Q: What does ML-DFT-r2SCAN give for TiNi on 6H-SiC(0001)?
A: The interfacial energy is 1.15 J/m2.

Q: What does ML-r²SCAN+rVV10 with HSE06 band edges give for Bi(0001) on MgTiO3(0001) (ilmenite structure)?
A: The electron Schottky barrier is 2.55 eV.

Task: estimate the ML-r²SCAN+rVV10 result for the (100) surface of Rb5Tm3Sc2S10 in P-4 (from the bulk band edges) (remark: 4f levels left out).
Answer: VBM depth below vacuum 4.46 eV

Task: estimate the ML-r²SCAN+rVV10 result for the (001) surface of Tl2MnGeSe4 in I-42m.
Answer: VBM depth below vacuum 4.67 eV

Q: What does ML-r²SCAN+rVV10 with HSE06 band edges give for Al at the Te position in orthorhombic Cu₂CdSiTe₂Se₂ in No. 42 (remark: further charges may be stable)?
A: The acceptor ionization energy (0/−) is 0.65 eV.

Q: What does an ML model of a learned potential give for amorphous Se-Ga (27 at.% Ga, balance Se)?
A: The mass per unit volume is 4.43 g/cm³.

Task: estimate the ML-r²SCAN+rVV10 result for amorphous hafnium silicon boron zirconium oxide (Si/(Hf+Si+B+Zr) = 0.15, B/(Hf+Si+B+Zr) = 0.15, Zr/(Hf+Si+B+Zr) = 0.09) (remark: a learned potential made the glass).
Answer: formation energy per atom -3.43 eV per atom

Q: What does ML-DFT-r2SCAN give for orthorhombic VOs₃BeB₇ in No. 65?
A: The K_0 is 313 GPa.

Q: What does ML-r²SCAN and HSE06 give for tetragonal LaMgAsO in No. 129?
A: The static k value is 19.0.

Task: estimate the ML model of the study of adsorption in HSE06+D4 (starting from r²SCAN's structures) result for the (101) face of orthorhombic MgCuGa₂ in No. 62.
Answer: energy of adsorption of hydrogen from D4-corrected HSE06 -0.17 eV

Task: estimate the ML-DFT-r2SCAN result for a neutral Ag monovacancy in tetragonal Ag₃Ga₂InSe₆ in No. 82 (silver-rich environment).
Answer: E_form 0.60 eV

Q: What does ML-r²SCAN+rVV10 with HSE06 band edges give for the single-layer WSe₂/TaC(100) interface (remark: this method failed a lab check)?
A: The electron Schottky barrier is 0.33 eV.